Surrogate-model predictions

According to ML-predicted HSE06, a single Na interstitial paired with one Ti atom in place of a host Hf atom at nearest-neighbour distance in monoclinic HfO2 has a binding energy (attraction positive) for Ti_Hf(0) + Na_i(+1) → Ti_Hf–Na_i(+1) of 0.38 eV.